# Predictions of a model fitted to DFT for materials that may not exist (not simulated directly)

ML-HSE06+SOC run on AlAs₀.₃₁₂₅Sb₀.₆₈₇₅/GaAs₀.₈₁₂₅Sb₀.₁₈₇₅, pseudomorphic on In₀.₆₂₅Al₀.₃₇₅As(001) (remark: this method failed a lab check) finished: band offset CBM(GaAs₀.₈₁₂₅Sb₀.₁₈₇₅) − CBM(AlAs₀.₃₁₂₅Sb₀.₆₈₇₅) = -0.72 eV